Estimates, from a fitted model

For each compound: ML-estimated E_g [electron volts]; ML-estimated volume per atom V₀ [Å³]; ML-estimated bulk modulus [GPa]; ML-estimated melting temperature T_m [kelvin]; ML-estimated Vickers hardness [GPa]
Sr1.97Ca0.03NiWO6 = 3.18 12.23 153 2202 8.1
Sn1.09W0.91S4 = 1.22 21.8 37.0 1093 2.07
Sr3Bi2TeO9 = 2.56 15.16 107 1601 5.1
TaCoSe2 = 0.24 18.54 62 1385 3.58
Cs2PtSe3 = 1.36 34.2 19.6 996 1.16
Br3Cu4P2 = 1.98 20.6 38.9 792 1.86
Tl2In2SiS4 = 2.11 25.4 27.6 919 1.27
Ga0.92In0.08Sb = 0.64 29.0 55 911 4.02
PrMn2IO9 = 1.80 12.41 113 1372 7.2
Cs2AgBiI2.08Cl3.92 = 2.41 35.5 23.8 804 0.78
Ba0.95Ca0.05O = 4.21 21.0 75 2104 3.37
TlTe4Au = 0.41 31.0 29.5 788 1.18
Sr2Mg2As2O = 1.57 21.6 60 1720 4.73
SrMgAs2S7 = 2.45 23.5 31.0 888 1.97
S0.98O0.02 = 2.74 25.9 9.1 337 0.61
CsNb0.99Ta0.01Se2O7 = 4.07 17.02 27.8 1061 2.94
CsTi0.32W1.68O6 = 3.31 15.48 75 1311 4.90
Dy2Cu0.2Zn0.8Te2S2O14 = 3.37 13.68 53 1165 4.67
Zn0.06Co0.94Br2 (P-3m1, trigonal) = 3.73 25.3 16.7 773 1.26
K3Y0.96Sm0.04V2O8 = 3.63 16.42 47.7 1522 3.11
Cd2BiPO6 = 3.34 13.51 91 1287 4.08
Tl0.04FeAg0.96Se2O6 (Pna21) = 2.45 13.99 51 900 3.57
Ba3SnAs2Se8 = 1.22 29.6 30.7 1067 1.53
SbOI = 2.27 25.4 25.8 747 1.41
RbInS1.7Se0.3 = 2.91 29.7 25.0 1150 1.15
Ba2InSb0.5As0.5Se5 = 1.89 29.4 40.2 1158 2.09
Ge0.25Sn0.75Te = 0.34 30.8 34.0 860 0.81
Al5.1Ga0.9Se7 = 2.75 24.6 38.6 1279 2.63
Ca5Ge2CO11 = 5.59 13.42 86 1725 4.83
Ta0.04Si0.96Se0.7S1.3 = 2.24 26.1 13.7 956 1.88
Er3AlS6 (Cmc21) = 3.06 22.1 79 1711 4.16
RbSrBi = 0.50 43.9 20.9 1219 0.95